Approximate values from a learned model for real and hypothetical materials (not calculations).

With ML-r2SCAN+rVV10, we obtain for trigonal Ba6N3H2Br in P-3m1 a mean electron mass of 0.79 electron masses. Calculations on a (001)-oriented surface of monoclinic Hf3SrS6 in C2/m with ML-DFT-PBEsol yield a work function of 1.64 eV. With ML-DFT (r2SCAN), we obtain for trigonal Ta18In5Ru30O in P-31m an estimated band gap of 0.00 eV. Calculations on Re(0001) on Ti-ended Ti2AlC(0001) (211 MAX structure) with ML-r2SCAN+rVV10 (remark: this method failed a lab check) yield a work of separation of 5.46 J/m². Calculations on F-43m GaN(110) on Immm RbO(011) with ML-r2SCAN+rVV10 (remark: this method failed a lab check) yield a work of separation of 0.51 J/m². Calculations on a (111)-oriented surface of tetragonal Fe4O3Ge in P4/mmm with ML-DFT (r2SCAN) yield an adsorption energy of HCOO by r2SCAN of -1.96 eV. Calculations on amorphous 69.3SnO2-15.7Ga2O3-11.1In2O3-3.9Al2O3 (mol%) with ML-r2SCAN+rVV10 (remark: a learned potential made the glass) yield a density of 6.25 g/cm³. Calculations on amorphous Ga16Ge8S76 with ML-r2SCAN+D3 (remark: a learned potential made the glass) yield a formation energy of -0.26 eV/atom. With ML-r2SCAN+rVV10, we obtain for amorphous Ge51Te35Al14 oxide (remark: a learned potential made the glass) a formation energy of -1.67 eV/atom. Calculations on a gadolinium-site vacancy in tetragonal MgGd2BaO5 in P4/mbm with ML-r2SCAN with HSE06 band edges (remark: further charges may be stable) yield a transition level above valence band (0/-1) of 0.85 eV. Calculations on rhombohedral InCr4V11YSr in R-3m with ML-DFT (r2SCAN) yield a plasma energy in r2SCAN of 1.93 eV. With ML-r2SCAN+rVV10, we obtain for monoclinic tungsten trioxide-structured WO3(001) covered by Na(110) (remark: this method failed a lab check) a work of separation of 1.91 J/m². With ML-DFT (r2SCAN), we obtain for crystalline MoW on amorphous HfO2 (remark: a learned potential made the glass; this method failed a lab check) an effective work function of 3.95 eV. With ML-DFT (r2SCAN), we obtain for Ti3Cu4/AlAs(001) an interface energy of 0.22 J/m². With ML-DFT (r2SCAN), we obtain for KInO2 in R-3m a bulk modulus of 101 GPa. With ML-DFT (r2SCAN), we obtain for a dilute Co solute in Cr in Im-3m a heat of solution from its element of 0.55 eV. With ML-r2SCAN with HSE06 band edges, we obtain for Cr3Ge/6H-SiC(0001) (remark: this method failed a lab check) an electron barrier of 0.88 eV. With ML-r2SCAN+rVV10, we obtain for tetragonal lithium yttrium borohydride (LiY(BH4)4) in P-42m an energy of formation of -0.33 eV per atom. With ML-DFT (r2SCAN), we obtain for rhombohedral Bi3K4SbO12 in R3 a hole mass of 15.0 m_e. Calculations on monoclinic HfPd2O5 in P2/m with ML-DFT (r2SCAN) yield a shear modulus of 61 GPa. With ML-r2SCAN and r2SCAN+rVV10, we obtain for monoclinic AgMoAsS in P21/c a static permittivity of 18.5. Calculations on monoclinic Ce2Li2NaKSe6 in P21/m with ML-hybrid DFT (HSE06) yield an estimated band gap of 1.69 eV. Calculations on orthorhombic SnMg3Na2P4 in Ibam with ML-r2SCAN+rVV10 yield an estimated band gap of 1.47 eV. With ML-r2SCAN with hybrid band edges, we obtain for a film of amorphous Lu0.8P0.2O1.5 on GaN (remark: a learned potential made the glass; this method failed a lab check) an electron barrier of 2.13 eV.